Learned estimates of DFT results for materials that may not exist:

1. Al3Sc(111)–Al-terminated AlB2(10−14) interface: ML-r2SCAN+rVV10 (remark: this method failed a lab check) work of separation (WoS) 2.25 J m⁻²
2. CuAu(101)–Ti2N(110) interface: ML-r2SCAN+rVV10 (remark: this method failed a lab check) work of separation (WoS) 3.18 J m⁻²
3. Sb(0001)–Al-terminated Ti2AlC(0001) interface: ML-r2SCAN+rVV10 (remark: this method failed a lab check) work of separation (WoS) 0.81 J m⁻²
4. Co(0001) on NaCl(001) (rock salt structure): ML-r2SCAN+rVV10 (remark: this method failed a lab check) work of separation (WoS) 0.43 J m⁻²
5. Ir(001)–CaO(001) interface: ML-r2SCAN+rVV10 (remark: this method failed a lab check) work of separation (WoS) 1.30 J m⁻²
6. Ru(0001)–Al2SiO5(101) interface: ML-r2SCAN+rVV10 (remark: this method failed a lab check) work of separation (WoS) 1.06 J m⁻²
7. Re(0001) on Nb-ended Nb2AlC(0001) (211 MAX structure): ML-r2SCAN+rVV10 (remark: this method failed a lab check) work of separation (WoS) 5.61 J m⁻²
8. Na(110)–MoC(10−10) interface: ML-r2SCAN+rVV10 (remark: this method failed a lab check) work of separation (WoS) 1.64 J m⁻²
9. W(110)–Ta-terminated tungsten carbide-structured TaN(10−12) interface: ML-r2SCAN+rVV10 (remark: this method failed a lab check) work of separation (WoS) 4.79 J m⁻²
10. Re(0001)–diamond-structured C(001) interface: ML-r2SCAN+rVV10 (remark: this method failed a lab check) work of separation (WoS) 4.19 J m⁻²
11. Ru(0001)–LaScO3(001) interface: ML-r2SCAN+rVV10 (remark: this method failed a lab check) work of separation (WoS) 1.72 J m⁻²
12. Cu(001)–Sr-terminated SrHfO3(101) interface: ML-r2SCAN+rVV10 (remark: this method failed a lab check) work of separation (WoS) 1.09 J m⁻²
13. Ni(001)–MoO2(010) interface: ML-r2SCAN+rVV10 (remark: this method failed a lab check) work of separation (WoS) 2.27 J m⁻²
14. CuAu(101)–ZnTiO3(10−14) interface: ML-r2SCAN+rVV10 (remark: this method failed a lab check) work of separation (WoS) 0.91 J m⁻²
15. Fe(110)–RuB2(110) interface: ML-r2SCAN+rVV10 (remark: this method failed a lab check) work of separation (WoS) 4.63 J m⁻²
16. Na(110)–corundum-structured Ga2O3(11−20) interface: ML-r2SCAN+rVV10 (remark: this method failed a lab check) work of separation (WoS) 1.33 J m⁻²
17. Ti(0001)–Sn-terminated Ti2SnC(0001) interface: ML-r2SCAN+rVV10 (remark: this method failed a lab check) work of separation (WoS) 3.61 J m⁻²
18. Pb(001) on MgCO3(10−14) (calcite structure): ML-r2SCAN+rVV10 (remark: this method failed a lab check) work of separation (WoS) 0.28 J m⁻²
19. Pb(001)–YTaO4(010) interface: ML-r2SCAN+rVV10 (remark: this method failed a lab check) work of separation (WoS) 0.33 J m⁻²
20. Co(0001)–C-terminated W2C(110) interface: ML-r2SCAN+rVV10 (remark: this method failed a lab check) work of separation (WoS) 3.59 J m⁻²
21. Re(0001)–YPO4(100) interface: ML-r2SCAN+rVV10 (remark: this method failed a lab check) work of separation (WoS) 0.92 J m⁻²
22. Na(110)–WSi-terminated W5Si3(110) interface: ML-r2SCAN+rVV10 (remark: this method failed a lab check) work of separation (WoS) 1.52 J m⁻²
23. Au(001)–SrHfO3(001) interface: ML-r2SCAN+rVV10 (remark: this method failed a lab check) work of separation (WoS) 1.00 J m⁻²
24. Zr(0001)–Sn-terminated Zr2SnC(0001) interface: ML-r2SCAN+rVV10 (remark: this method failed a lab check) work of separation (WoS) 3.37 J m⁻²